Learned estimates of DFT results for possibly hypothetical materials (not calculations).

ML-DFT (r2SCAN) run on monoclinic KHoP4O12 [No. 15] finished: m*_h,∥c = 5.7 m₀
ML-DFT (r2SCAN) run on Ca3P4 [Fdd2] finished: m*_h,∥c = 1.47 m₀
ML-r²SCAN+rVV10 run on H14C12ClO6F [P212121] finished: m*_h,∥c = 10.8 m₀
ML-DFT (r2SCAN) run on Li2ThBe3Te6 [P63mc] finished: m*_h,∥c = 1.59 m₀
ML-DFT (r2SCAN) run on Ra3BaPb2O6 [P-3m1] finished: m*_h,∥c = 1.57 m₀
ML-r²SCAN+U run on tetragonal BiCrO4 [No. 88] finished: m*_h,∥c = 3.8 m₀
ML-DFT (r2SCAN) run on Ca2CdAs2 [R3m] finished: m*_h,∥c = 0.63 m₀
ML-r²SCAN+U run on monoclinic Tb2Ti4VO12 [No. 10] finished: m*_h,∥c = 16.5 m₀